Rough figures, taken from calculations and perturbed at random

Q: What does approximate DFT-HSE06 give for lanthanum on the hafnium site adjacent to fluorine on the oxygen site in o-hafnium oxide [Pca2₁]?
A: The binding energy of the complex (neutral defects, energy released on pairing) is 5.59 eV.

Task: estimate the approximate DFT-HSE06 result for the hydrogen interstitial adjacent to a zinc-site vacancy in zincite (zinc oxide).
Answer: binding energy of the complex (Fermi level at the conduction band minimum, energy released on pairing) 3.17 eV

Q: What does approximate DFT-HSE06 give for the carbon interstitial adjacent to substitutional phosphorus in diamond cubic silicon?
A: The binding energy of the complex (P(Si)⁺ + Cᵢ⁰ ⇌ (P(Si)–Cᵢ)⁺, energy released on pairing) is 0.09 eV.

Task: estimate the approximate DFT-HSE06 result for P on In's site next to Si on In's site in zinc-blende InP [F-43m].
Answer: binding energy of the complex (Fermi level in the middle of the gap, energy released on pairing) -0.23 eV

Q: What does approximate DFT-HSE06 give for tellurium on the arsenic site adjacent to copper on the gallium site in cubic gallium arsenide?
A: The binding energy of the complex (Cu(Ga)²⁻ + Te(As)⁺ ⇌ (Cu(Ga)–Te(As))⁻, energy released on pairing) is 0.78 eV.

Task: estimate the approximate DFT-HSE06 result for the hydrogen interstitial adjacent to calcium on the zirconium site in monoclinic zirconia [P2₁/c] (remark: the host may rearrange around Ca_Zr–H_i(+1); the host may rearrange around Ca_Zr(0)).
Answer: binding energy of the complex (Ca(Zr)⁰ + Hᵢ⁺ ⇌ (Ca(Zr)–Hᵢ)⁺, energy released on pairing) 0.23 eV

Q: What does approximate DFT-HSE06 give for lithium on the gallium site adjacent to aluminum on the gallium site in β-gallium oxide?
A: The binding energy of the complex (Al(Ga)⁰ + Li(Ga)⁻ ⇌ (Al(Ga)–Li(Ga))⁻, energy released on pairing) is -0.36 eV.

Q: What does approximate DFT-HSE06 give for the oxygen interstitial adjacent to nitrogen on the carbon site in 4H-silicon carbide?
A: The binding energy of the complex (N(C)⁺ + Oᵢ⁰ ⇌ (N(C)–Oᵢ)⁺, energy released on pairing) is 0.15 eV.

Q: What does approximate DFT-HSE06 give for oxygen on the nitrogen site adjacent to lithium on the gallium site in alpha-gallium nitride?
A: The binding energy of the complex (neutral defects, energy released on pairing) is 3.9 eV.

Q: What does approximate DFT-HSE06 give for tin on the silicon site adjacent to germanium on the silicon site in alpha-quartz silica (remark: the host may rearrange around Ge_Si–Sn_Si(-2); a lower state of Ge_Si–Sn_Si(-2) may be missing)?
A: The binding energy of the complex (Ge(Si)⁻ + Sn(Si)⁻ ⇌ (Ge(Si)–Sn(Si))²⁻, energy released on pairing) is 1.05 eV.